Output of a DFT surrogate for known or invented materials:

melt-quenched amorphous Ge₃₇Se₅₆Te₇; ML-r²SCAN+rVV10 (remark: a learned potential made the glass); density 4.4 g/cm³
interface between Ru₃Ga and Al₂O₃; ML-DFT-r2SCAN (remark: a learned potential made the glass); unrelaxed W_ad 1.2 J m-2